Q: What does ML-r2SCAN+rVV10 with HSE06 band edges give for hexagonal InGaO₃ (112̄0) covered by marcasite-type OsSb₂ (110)?
A: The valence band offset ΔEv (positive if lower in InGaO₃) is 2.3 eV.

Q: What does ML-DFT-r2SCAN give for a (201̄) slab of Co₈V₄Al₉Hf₃B₂₄ in Pm?
A: The specific surface energy is 2.2 J/m^2.

Task: estimate the ML-r2SCAN+rVV10 result for bcc Li (110) on cubic PtSn₂ (110), fit 4 (remark: this method failed a lab check).
Answer: work of separation W_sep 1.8 J/m^2

Q: What does an ML model of a dielectric-dependent hybrid + spin-orbit coupling give for β-AlGaO₃/β-Al₁.₅In₀.₂₅Ga₀.₂₅O₃, coherently strained to (2̄01)-oriented β-Al₁.₅Ga₀.₅O₃ (remark: this method failed a lab check)?
A: The conduction band offset ΔEc (positive if lower in β-AlGaO₃) is 0.1 eV.

Q: What does ML-r2SCAN+U give for Mn₃NiMgO₈ in R3̄m?
A: The hole effective mass mh* is 3 m₀.

Task: estimate the ML-r2SCAN, quasi-harmonic to first order result for V₃Ti₂C₄ in C2/m.
Answer: direction-averaged linear expansion coefficient αL(300 K) computed with the r2SCAN functional 6 ×10⁻⁶ K⁻¹

Q: What does ML-r2SCAN+rVV10 give for the Os (0001)/monolayer WSSe (Se side down) junction?
A: The work of adhesion W_adh for rigid separation is 1.2 J/m^2.

Q: What does ML-HSE06 on a learned potential's paths give for Oᵢ migration in CdBaO₂ in P3₁21 (ion charge: -2, path: the easiest)?
A: The activation energy for migration is 1.0 eV.

Q: What does ML-DFT-r2SCAN give for amorphous Al63Sb37 oxide (remark: a learned potential made the glass)?
A: The estimated Eg including tail states is 3.1 eV.

Q: What does ML-DFT-r2SCAN give for GaIn₅Ta in Fd3̄m?
A: The estimated band gap is 0.0 eV.

Task: estimate the ML-r2SCAN+rVV10 with HSE06 band edges result for orthorhombic InS (010) contacted by cubic RuAl (110) (remark: this method failed a lab check).
Answer: n-type barrier height 0.7 eV

Q: What does ML-HSE06 + spin-orbit coupling give for InP/Ge on In0.9625Ga0.0375P(001) (remark: this method failed a lab check)?
A: The valence band offset ΔEv (positive if lower in Ge) is -1.0 eV.

Task: estimate the ML-r2SCAN+rVV10 result for a (111) slab of CaBa₂TeO₆ in Fm3̄m.
Answer: VBM depth below vacuum 3.4 eV

Task: estimate the ML-DFT-r2SCAN result for a (010) slab of CuRaP₂O₇ in P1̄ (from the bulk band edges).
Answer: VBM depth below vacuum 6.4 eV

Task: estimate the ML-r2SCAN+rVV10 result for rhombohedral MgAl₂Se₄ (0001) on cubic HfO₂ (111) (remark: this method failed a lab check).
Answer: work of separation W_sep 0.3 J/m^2

Q: What does ML-DFT-r2SCAN give for Sr₅Sb₄S₆O₅ in P2₁ (remark: without LO-TO splitting)?
A: The highest optical phonon frequency at Γ is 631 1/cm.

Task: estimate the ML-DFT-r2SCAN result for BiS₂ (bismuth disulfide) in P2₁/c.
Answer: r2SCAN-calculated ε_inf 12

Q: What does ML-DFT-r2SCAN give for MgBaTeO₅ in P4₂/mmc?
A: The hole effective mass mh* is 2.2 m₀.

Q: What does an ML model of a dielectric-dependent hybrid + spin-orbit coupling give for NaSbO3/PbSnO3 on LSAT(001) (remark: this method failed a lab check)?
A: The valence band offset ΔEv (positive if lower in PbSnO₃) is -1.5 eV.

Task: estimate the ML-DFT-r2SCAN result for Be in Al at 500 K.
Answer: GB segregation free energy -0.4 eV

Task: estimate the ML-r2SCAN, quasi-harmonic to first order result for Nb5Bi4 in I4/m.
Answer: direction-averaged linear expansion coefficient αL(300 K) computed with the r2SCAN functional 11 ×10⁻⁶ K⁻¹

Task: estimate the ML-r2SCAN+rVV10 result for SnAlNaTe₄ in I4̄ (300 K).
Answer: lattice thermal conductivity κl in the absence of isotopic disorder 0.8 W/(m·K)

Task: estimate the ML-DFT-PBEsol result for a (150) slab of Cu₃Ge₄ in Cmcm.
Answer: specific surface energy 0.8 J/m^2

Task: estimate the ML-r2SCAN+rVV10 result for W (110) on YAlO₃ (010) (orthorhombic perovskite structure) (remark: this method failed a lab check).
Answer: work of separation W_sep 2.6 J/m^2